crystal & theory & remark & ideal work of separation [J/m^2] \\
\hline
Cu₃Au (111)/strontium fluoride (111) interface & ML-r2SCAN+rVV10 & this method failed a lab check & 0.46 \\
niobium (110)/ruthenium monosilicide (110) interface & ML-r2SCAN+rVV10 & this method failed a lab check & 4.43 \\
La(111) on SnO(001) (litharge structure) & ML-r2SCAN+rVV10 & this method failed a lab check & 1.05 \\
CuAu (101)/VSi-terminated trivanadium silicide (001) interface & ML-r2SCAN+rVV10 & this method failed a lab check & 3.37 \\
RuAl(110) on BiOCl(001) (matlockite structure) & ML-r2SCAN+rVV10 & this method failed a lab check & 0.50 \\
lead (111)/sodium oxide (111) interface & ML-r2SCAN+rVV10 & this method failed a lab check & 0.40 \\
sodium (110)/rhodium silicide (110) interface & ML-r2SCAN+rVV10 & this method failed a lab check & 1.54 \\
copper (111)/Al₂SiO₅ (101) interface & ML-r2SCAN+rVV10 & this method failed a lab check & 0.71 \\